ML estimates for real and hypothetical materials (not calculations).

- BaAu2SnSe4 (I222): ML-r2SCAN+rVV10 and r2SCAN total infrared intensity 835 km/mol